Estimates, from a fitted model

For each compound: ML-estimated highest optical phonon frequency [cm^-1]; ML-estimated bulk modulus [GPa]; ML-estimated room-temperature thermal conductivity [W/m·K]; ML-estimated volume per atom [Å³]; ML-estimated Young's modulus [GPa]
calcium tin selenide (Ca0.2Sn0.8Se) | 172, 48.4, 0.86, 26.9, 59
MgAlRhO4 | 718, 186, 7.6, 10.20, 206
AgEr(MoS4)2 | 476, 49.6, 1.92, 21.2, 53
Pb0.82Bi0.18 (P63/mmc) | 79.9, 40.4, 13.3, 30.3, 27.0
As2P | 374, 33.6, 8.7, 21.3, 62
Na9CdIn2B3S13 | 858, 27.3, 1.04, 22.3, 30.9
Rb7O | 191, 3.75, 24.2, 70.3, 3.25
SbSe0.94S0.06Br | 249, 22.3, 0.83, 28.2, 26.5
DyTi13N12 | 633, 262, 21.2, 10.36, 410
silver cobalt phosphide (AgCoP) | 388, 134, 14.2, 13.65, 144
lithium niobium tin oxide (LiNbSn3O9) | 839, 151, 3.92, 11.60, 203
Ti0.0303Zr0.9801Hf0.0097Si0.9709P0.0073O4 | 1014, 226, 10.0, 10.86, 271
Gd0.7Eu0.3H3O3 | 3286, 67, 2.52, 9.18, 82
Co3Sn1.1Sb0.9S2 | 390, 106, 2.09, 15.90, 141
ZnLa2S4 | 352, 64, 1.38, 23.2, 79
Ge3Bi5 | 168, 42.1, 6.9, 28.5, 42.6
H6K3Nd | 1194, 22.8, 2.47, 18.08, 37.5
calcium tantalum zinc oxide (Ca3Ta2ZnO9) | 834, 150, 1.98, 12.14, 181
lutetium molybdenum oxide (Lu2MoO6) (C2/c) | 878, 139, 3.01, 12.27, 152
AgB2O6Ta | 1436, 96, 2.38, 11.44, 91
cerium iridium oxide (Ce2Ir2O7) | 644, 197, 4.29, 12.47, 187
V2O2F3 | 815, 65, 2.95, 11.61, 100
Hf0.88Ru0.12SiO4 | 1043, 222, 7.3, 10.99, 270
rubidium ytterbium scandium oxide (RbYb0.5Sc0.5O2) (R-3m) | 587, 95, 3.02, 15.55, 133